Estimates for ideal, clean interfaces

Crystal; Method; Remark; Work per unit area to separate the interface into two free surfaces [J m⁻²]
Ia-3 Sc2O3(100) on I4/mmm Ca4Bi2O(001); ML-estimated r2SCAN+rVV10; -; 0.92
CoGa(111) (Pm-3m)/Cu2O(111) (Pn-3m) stack; ML-estimated r2SCAN+rVV10; this method failed a lab check: work of separation; 2.46
CoSn2(101) (I4/mcm)/FeNi3(110) (Pm-3m) stack; ML-estimated r2SCAN+rVV10; -; 3.03
Ru2B3(10-12) (P63/mmc)/LaCuOS(001) (P4/nmm) stack; ML-estimated r2SCAN+rVV10; this method failed a lab check: work of separation; 2.4
Cu(111) (Fm-3m)/Co2Al9(101) (P21/c) stack; ML-estimated r2SCAN+rVV10; -; 2.98
Cmcm TaB(010) on I4mm Pb2ZrTiO6(100) [perovskite (110)]; ML-estimated r2SCAN+rVV10; this method failed a lab check: work of separation; 3.1
Pm-3m Na3OCl(100) on I41/amd HfSiO4(110); ML-estimated r2SCAN+rVV10; -; 0.82
ThN(100) (Fm-3m)/AgTcO4(001) (I41/a) stack; ML-estimated r2SCAN+rVV10; this method failed a lab check: work of separation; 4.44
Fm-3m VH2(110) on Im-3m W(100); ML-estimated r2SCAN+rVV10; -; 4.41
Y5Si3(0001) (P63/mcm)/Li(111) (Im-3m) stack; ML-estimated r2SCAN+rVV10; -; 1.58
BaPd(111) (Cmcm)/HfRu(110) (Pm-3m) stack; ML-estimated r2SCAN+rVV10; -; 2.22
Pt(100) (Fm-3m)/NdCd(111) (Pm-3m) stack; ML-estimated r2SCAN+rVV10; -; 4.46
Pd3Te2(010) (Cmcm)/NbSi2(10-10) (P6222) stack; ML-estimated r2SCAN+rVV10; -; 2.97
W(110) (Im-3m)/VIr3(110) (Pm-3m) stack; ML-estimated r2SCAN+rVV10; -; 5.83
CdO(100) (Fm-3m)/MgO(100) (Fm-3m) stack; ML-estimated r2SCAN+rVV10; -; 0.79
Fddd TiGe2(111) on P63/mmc NbSe2(0001); ML-estimated r2SCAN+rVV10; -; 0.62
HfSe3(001) (P21/m)/SrCaSn(100) (Pnma) stack; ML-estimated r2SCAN+rVV10; -; 1.12
LaNi2(100) (Fd-3m)/PrH2(110) (Fm-3m) stack; ML-estimated r2SCAN+rVV10; -; 1.68
HfTe2(0001) (P-3m1)/RbErO2(0001) (R-3m) stack; ML-estimated r2SCAN+rVV10; this method failed a lab check: work of separation; 0.33
Cmcm YGe3(010) on I4/mmm Ba4As2O(001); ML-estimated r2SCAN+rVV10; this method failed a lab check: work of separation; 1.03
Im-3m Fe(110) on C2/m As2Te3(001); ML-estimated r2SCAN+rVV10; this method failed a lab check: work of separation; 2.22
NdGa2(10-12) (P6/mmm)/Ni3P(110) (I-4) stack; ML-estimated r2SCAN+rVV10; -; 2.58
SiTe2(0001) (P-3m1)/Os(0001) (P63/mmc) stack; ML-estimated r2SCAN+rVV10; -; 2.09
P-3m1 Sc2C(0001) on Pnma K2SO4(100); ML-estimated r2SCAN+rVV10; this method failed a lab check: work of separation; 0.47